ordered In0.5Al0.5As in R3m, Ce dopant on an In site (CeIn), growth conditions most conducive to defect formation by ML-r2SCAN+rVV10 with HSE06 band edges (remark: further charges may be stable) → E_form (E_F at midgap) 2.45 eV
Al2Te3 in P21/c, Al vacancy (VAl), growth conditions most conducive to defect formation by ML-r2SCAN+rVV10 with HSE06 band edges (remark: further charges may be stable) → E_form (E_F at midgap) 0.95 eV
Sr2GaNbO6 in P-3c1, interstitial H (H_i), growth conditions most conducive to defect formation by ML-r2SCAN with HSE06 band edges (remark: further charges may be stable) → E_form (E_F at midgap) 0.84 eV
P-Cu2WS4, S vacancy (VS), growth conditions most conducive to defect formation by ML-r2SCAN+rVV10 with HSE06 band edges (remark: further charges may be stable) → E_form (E_F at midgap) 2.93 eV
Ga4As3P in P-43m, As on P's site, in the growth that favours it most by ML-r2SCAN with HSE06 band edges (remark: further charges may be stable) → E_form (E_F at midgap) -0.07 eV
Rb3BAsP in Cc, Rb on the As site (RbAs), growth conditions most conducive to defect formation by ML-r2SCAN+rVV10 with HSE06 band edges (remark: further charges may be stable) → E_form (E_F at midgap) 2.34 eV
PNF2 in Cmc21, interstitial H (H_i), growth conditions most conducive to defect formation by ML-r2SCAN+rVV10 with HSE06 band edges (remark: further charges may be stable) → E_form (E_F at midgap) 2.19 eV
HBO2 in I-42d, Ge dopant on a B site (GeB), growth conditions most conducive to defect formation by ML-r2SCAN with HSE06 band edges (remark: further charges may be stable) → E_form (E_F at midgap) 2.74 eV
K2AgAuS2 in C2/m, interstitial H (H_i) by an ML model of the study of a defect (r2SCAN+rVV10, against HSE06's band edges) (remark: further charges may be stable) → defect formation energy at mid-gap under the most favorable growth conditions 1.81 eV
CdGeAs2 in I-42d, Sb on Ge's site, in the growth that favours it most by ML-r2SCAN+rVV10 with HSE06 band edges (remark: further charges may be stable) → E_form (E_F at midgap) 0.51 eV
Bi2OS2 in R3m, S vacancy (VS), growth conditions most conducive to defect formation by ML-r2SCAN+rVV10 with HSE06 band edges (remark: further charges may be stable) → E_form (E_F at midgap) 0.03 eV
BaIn2Se4 in Fddd, Mg dopant on an In site (MgIn), growth conditions most conducive to defect formation by ML-r2SCAN+rVV10 with HSE06 band edges (remark: further charges may be stable) → E_form (E_F at midgap) 0.29 eV
ordered GeTe0.25Se0.75 in R3m, F dopant on a Te site (FTe), growth conditions most conducive to defect formation by ML-r2SCAN+rVV10 with HSE06 band edges (remark: further charges may be stable) → E_form (E_F at midgap) 1.14 eV
GaN in P63mc, Lu dopant on a Ga site (LuGa) by an ML model of the study of a defect (r2SCAN, against HSE06's band edges) (remark: further charges may be stable) → defect formation energy at mid-gap under the most favorable growth conditions 1.45 eV
SrCaGe in Pnma, Al dopant on a Ge site (AlGe), growth conditions most conducive to defect formation by ML-r2SCAN with HSE06 band edges (remark: further charges may be stable) → E_form (E_F at midgap) 0.59 eV
NaLaS2 in R-3m, vanadium dopant on a La site, growth conditions most conducive to defect formation by ML-r2SCAN with HSE06 band edges (remark: further charges may be stable) → E_form (E_F at midgap) 1.07 eV